Properties predicted by machine learning for possibly hypothetical materials (not calculations)

ML-r²SCAN run on Zr6ZnIn in I4/mmm finished: elastic constant (C66) = 51.6 GPa
ML-r²SCAN run on monoclinic Cu₂NiGeS₄ in #5 finished: elastic constant (C66) = 45.4 GPa
ML-r²SCAN run on CoCr5Al4 in I4mm finished: elastic constant (C66) = 124.3 GPa
ML-r2SCAN+U run on tetragonal strontium aluminum tungsten oxide Sr₂AlWO₆ in #139 finished: elastic constant (C66) = 84.8 GPa
ML-r²SCAN run on tetragonal Y-Al-Pd compound YAlPd in #129 finished: elastic constant (C66) = 31.3 GPa
ML-r²SCAN run on tetragonal SrMg₁₂Si₄W₂ in #139 finished: elastic constant (C66) = 45.2 GPa
ML-r²SCAN run on tetragonal Mn-Co-Al compound Mn₆CoAl in #123 finished: elastic constant (C66) = 97.2 GPa
ML-r²SCAN run on tetragonal Sc-Mg-Al compound ScMg₄Al₅ in #123 finished: elastic constant (C66) = 51.8 GPa